Predictions of a model fitted to DFT (not simulated directly):

CuSn5Cl12 in C2/m, No. 12 by ML-r²SCAN+U+rVV10 shifted to the HSE06 gap => birefringence at long wavelengths 0.20